Estimates, from a fitted model

# ML-estimated formation enthalpy [eV/atom]; ML-estimated mean atomic volume [Å³]
ErAl3Ge3Mo9, -0.29, 15.87
tetragonal CdBr [I4/mmm], -0.79, 28.9
AgCl₆Rb₂Re, -1.4, 27.8
LaH₂Br, -1.3, 17.98
Ba₂Sn₂S₅, -1.4, 26.7
rubidium dibromoiodide (RbIBr₂), -1.1, 37.8
MgCrTe₄, -0.47, 27.7
CdGa, -0.01, 20.0
Mo₈Pd₄₁, -0.09, 14.64
W₅Ni₂₂, -0.06, 11.60
CeH₁₀Na₃Ru, -0.40, 11.30
NiH₈CrO₈, -1.2, 8.89
NaIn₂NO₅, -1.4, 12.40
Sr₂CdN₂, -0.55, 20.2
KC3, 0.11, 18.74
CaTi₂N₃, -1.7, 11.24